# Predictions of a model fitted to DFT for materials that may not exist

[ML-r²SCAN+rVV10] C10H8CdClF3O2 (P-1, No. 2): compression modulus = 14.3 GPa
[ML-r²SCAN+U] SrCoAg4Pd2F12 (R3m): compression modulus = 74 GPa
[ML-r²SCAN+U] Mn29Ru2O32 (R-3m, No. 166): compression modulus = 156 GPa
[ML-r²SCAN+rVV10] Ra3ZnBe4Te8 (P1, No. 1): compression modulus = 36.6 GPa
[ML-r²SCAN+U] GaRh2V3O12 (P-1, No. 2): compression modulus = 113 GPa
[ML-r2SCAN meta-GGA] ThTi4V4B6MoO24 (P21/c, No. 14): compression modulus = 191 GPa
[ML-r2SCAN meta-GGA] Na7Cu21Re2PCl14 (I4mm, No. 107): compression modulus = 42.2 GPa
[ML-r²SCAN+rVV10] TeI (P-3m1, No. 164): compression modulus = 18.2 GPa